Rough figures, taken from calculations and perturbed at random

α-quartz GeO2 [P3_121], interstitial H diffusion, charge state +1 | approximate HSE06 | E_mig for 3D diffusion: 0.56 eV
HfO2 [Pca21], Cr migration by the interstitial mechanism, polar orthorhombic, charge 0, unpaired electrons: 2 | approximate r²SCAN (remark: If the spin changes on the way, to 4 unpaired electrons, the barrier in r2SCAN could be as low as 1.75 eV; If the spin changes on the way, to 4 unpaired electrons, the barrier in HSE06 could be as low as 1.60 eV) | migration barrier along [0 0 1]: 2.46 eV
aluminum arsenide (AlAs), migration of the Sb_As–V_As pair, charge state +1 | approximate r²SCAN (remark: The lowest form's or the saddle's largest moves, in the smaller cell and then in HSE06, add up to over 0.8 Å, so HSE06's value is less sure) | E_mig for 3D diffusion: 2.11 eV
SiO2 [P3221], vanadium migration by the interstitial mechanism, α-quartz, charge +2, unpaired electrons: 3 | approximate r²SCAN | migration barrier along [0 0 1]: 0.28 eV